melt-quenched amorphous TiBaOx (Ti:Ba = 80:20) by ML-r²SCAN with HSE06's shift (remark: a learned potential made the glass; this method failed a lab check) -> predicted Tauc gap 4.2 eV
HgZnSe (50% Hg)/GaAs heterostructure, coherently strained to (001)-oriented In0.1875Al0.8125As0.0625P0.9375 by ML-HSE06 + spin-orbit coupling (remark: this method failed a lab check) -> electron barrier from the first layer into the second 0.9 eV